Estimates for ideal, clean interfaces

YGe₃ (010)/SrPd₅ (0001) junction | ML-r2SCAN+rVV10 | work of separation: 3.8 J/m²
TaRu (110)/cubic cesium lead bromide (100) junction | ML-r2SCAN+rVV10 (remark: this method failed a lab check: work of separation) | work of separation: 1.53 J/m²
SRO (010)/NbPd₃ (001) junction | ML-r2SCAN+rVV10 | work of separation: 4.29 J/m²
Fm-3m ScB12(111) on R-3m RbYS2(10-14) | ML-r2SCAN+rVV10 (remark: this method failed a lab check: work of separation) | work of separation: 0.95 J/m²
potassium bromide (001) (rock salt structure)/hafnium (0001) interface | ML-r2SCAN+rVV10 (remark: this method failed a lab check: a work of adhesion's change between two substrates) | work of separation: 0.51 J/m²
NbAu₂ (10-10)/barium metasilicate (001) junction | ML-r2SCAN+rVV10 (remark: this method failed a lab check: work of separation) | work of separation: 2.05 J/m²
potassium (110)/zirconium (0001) junction | ML-r2SCAN+rVV10 | work of separation: 0.95 J/m²
rubidium trisulfide (100)/barium telluride (100) junction | ML-r2SCAN+rVV10 | work of separation: 0.3 J/m²
tantalum dioxide (100)/tin selenide (100) (Pnma) junction | ML-r2SCAN+rVV10 (remark: this method failed a lab check: work of separation) | work of separation: 0.28 J/m²
dihafnium sulfide (0001)/praseodymium bromide (10-10) junction | ML-r2SCAN+rVV10 (remark: this method failed a lab check: work of separation) | work of separation: 1.07 J/m²
SrAgP (0001)/copper(I) bromide (111)A junction | ML-r2SCAN+rVV10 | work of separation: 1.5 J/m²
niobium phosphide (001)/ScRh₃ (110) junction | ML-r2SCAN+rVV10 | work of separation: 4.78 J/m²
silicon (111)/strontium uranate (01-12) junction | ML-r2SCAN+rVV10 | work of separation: 2.88 J/m²
YCuS₂ (100)/potassium magnesium fluoride (100) junction | ML-r2SCAN+rVV10 | work of separation: 0.51 J/m²
lanthanum oxychloride (001) (matlockite structure)/potassium (110) interface | ML-r2SCAN+rVV10 (remark: this method failed a lab check: a work of adhesion's change between two substrates) | work of separation: 0.35 J/m²
CuPd(110) on LaOCl(001) (matlockite structure) | ML-r2SCAN+rVV10 (remark: this method failed a lab check: a work of adhesion's change between two substrates) | work of separation: 0.65 J/m²
thulium (0001)/erbium antimonide (100) junction | ML-r2SCAN+rVV10 | work of separation: 2.07 J/m²
Ti₃AlN (100)/LaPd₃ (110) junction | ML-r2SCAN+rVV10 | work of separation: 3.45 J/m²
P-31m PbSb2O6(10-12) on P21/m HfSe3(001) | ML-r2SCAN+rVV10 | work of separation: 0.3 J/m²
Fm-3m Co2MnGa(100) on Fm-3m Ag(110) | ML-r2SCAN+rVV10 | work of separation: 2.88 J/m²
Pnma PdSi(011) on P63/mmc Re(0001) | ML-r2SCAN+rVV10 | work of separation: 3.51 J/m²
V(110) on GeO2(110) (rutile structure) | ML-r2SCAN+rVV10 (remark: this method failed a lab check: a work of adhesion's change between two substrates) | work of separation: 3.12 J/m²
bismuth ruthenate (100)/cadmium diphosphide (010) junction | ML-r2SCAN+rVV10 (remark: this method failed a lab check: work of separation) | work of separation: 1.37 J/m²
lanthanum gallate (001)/magnesium germanium phosphide (110) junction | ML-r2SCAN+rVV10 | work of separation: 1.65 J/m²
Pm-3m YbHg(100) on P63/m Nb3Se4(11-20) | ML-r2SCAN+rVV10 | work of separation: 1.78 J/m²
cesium hexachlorostannate (100)/lithium chloride (100) junction | ML-r2SCAN+rVV10 | work of separation: 0.19 J/m²
Pt₂Ge₃ (100)/dimolybdenum carbide (101) junction | ML-r2SCAN+rVV10 | work of separation: 3.87 J/m²
TiAl-terminated Ti₃AlC (001) (antiperovskite structure)/iridium (001) interface | ML-r2SCAN+rVV10 (remark: this method has passed no lab check, and failed one on pairs that react) | work of separation: 5.52 J/m²
lithium iodide (100)/lanthanum fluorosulfide (001) junction | ML-r2SCAN+rVV10 | work of separation: 0.75 J/m²
diplatinum silicide (101)/Bi₂Se₃O₁₀ (100) junction | ML-r2SCAN+rVV10 (remark: this method failed a lab check: work of separation) | work of separation: 0.56 J/m²
BaAg₂ (011)/TaNi₃ (010) junction | ML-r2SCAN+rVV10 | work of separation: 2.49 J/m²
cesium bromide (110)/aluminum niobate (110) junction | ML-r2SCAN+rVV10 | work of separation: 0.65 J/m²